Estimates from a network trained on simulations.

Compound & Space group & Theory & B$_{0}$ [GPa] \\
\hline
orthorhombic B3 F25 Ge7 Sr1 & Pnma, orthorhombic & ML-r²SCAN+rVV10 & 20 \\
hexagonal As1 C3 Zr4 & P6$_{3}$/mmc, hexagonal & ML-r²SCAN & 196 \\
rhombohedral Ca3 Pt1 Sc8 & R$\bar{3}$m, rhombohedral & ML-GGA-PBEsol & 42 \\
RbNbI6 & R-3 & ML-r²SCAN+rVV10 & 15 \\
orthorhombic Ca3 Mo1 N3 & Cmcm, orthorhombic & ML-r²SCAN & 91 \\
tetragonal As1 Ni1 O1 Si1 & P4/nmm, tetragonal & ML-r²SCAN & 59 \\
orthorhombic Pd2 Ru1 & Pnnm, orthorhombic & ML-r²SCAN & 223 \\
trigonal Zr$_{12}$Ga$_{8}$H$_{4}$C$_{3}$N$_{3}$ & P$\bar{3}$m1, trigonal & ML-r²SCAN & 140 \\
orthorhombic Li7 Na16 Ni1 P49 Pd7 & F222, orthorhombic & ML-r²SCAN & 39 \\
monoclinic Nd1 S2 & P2$_{1}$/c, monoclinic & ML-r²SCAN & 79 \\
orthorhombic Cs1 Te6 Th2 & Amm2, orthorhombic & ML-r²SCAN+rVV10 & 33 \\
orthorhombic B4 Ba3 In2 Se18 Sr1 & Pbca, orthorhombic & ML-r²SCAN+rVV10 & 34 \\